an ML model of a dielectric-dependent hybrid + SOC predicts that the junction between SrSnO3 and SrHf0.25Zr0.75O3, (001) orientation, at the in-plane lattice constant of Ba0.5Pb0.5Hf0.25Sn0.75O3 (remark: this method failed a lab check) has a band offset CBM(SrZr0.75Hf0.25O3) − CBM(SrSnO3) of 2.03 eV.
an ML model of a dielectric-dependent hybrid + SOC gives β-Al0.5In0.25Ga1.25O3/β-Al0.75Ga1.25O3 on β-Al0.5In0.5GaO3(010) (remark: this method failed a lab check) a band offset CBM(β-Al0.75Ga1.25O3) − CBM(β-Al0.5In0.25Ga1.25O3) of 0.45 eV.
an ML model of a dielectric-dependent hybrid + SOC gives the junction between β-Al0.5In0.25Ga1.25O3 and β-Ga0.75Al1.25O3, (001) orientation, at the in-plane lattice constant of β-Ga2O3 (remark: this method failed a lab check) a band offset CBM(β-Al1.25Ga0.75O3) − CBM(β-Al0.5In0.25Ga1.25O3) of 0.90 eV.
an ML model of a dielectric-dependent hybrid + SOC gives the junction between La0.5Bi0.5Al0.75Sc0.25O3 and PbTiO3, (001) orientation, at the in-plane lattice constant of SrTiO3 (remark: this method failed a lab check) a band offset CBM(PbTiO3) − CBM(La0.5Bi0.5Al0.75Sc0.25O3) of -1.01 eV.
an ML model of a dielectric-dependent hybrid + SOC predicts that K0.5Na0.5Ta0.5Nb0.5O3/Ca0.5Pb0.5Sn0.5Ti0.5O3 on NdScO3(001) (remark: this method failed a lab check) has a band offset CBM(Ca0.5Pb0.5Sn0.5Ti0.5O3) − CBM(K0.5Na0.5Ta0.5Nb0.5O3) of 0.99 eV.
an ML model of a dielectric-dependent hybrid + SOC gives the junction between PbHfO3 and KNbO3, (001) orientation, at the in-plane lattice constant of KNbO3 (remark: this method failed a lab check) a band offset CBM(KNbO3) − CBM(PbHfO3) of -0.89 eV.
an ML model of a dielectric-dependent hybrid + SOC predicts that LaIn0.25Lu0.75O3/K0.5Ag0.5Ta0.25Nb0.75O3 on KNbO3(001) (remark: this method failed a lab check) has a band offset CBM(K0.5Ag0.5Ta0.25Nb0.75O3) − CBM(LaIn0.25Lu0.75O3) of -3.42 eV.
an ML model of a dielectric-dependent hybrid + SOC gives the junction between PbTi0.5Sn0.5O3 and SrHfO3, (001) orientation, at the in-plane lattice constant of CaSnO3 (remark: this method failed a lab check) a band offset CBM(SrHfO3) − CBM(PbSn0.5Ti0.5O3) of 2.01 eV.